Estimates for ideal, clean interfaces

compound  theory  work of interfacial separation [J m⁻²]
MgCu$_{2}$(111)/YCo$_{5}$(0001)  ML-r2SCAN+rVV10  3.9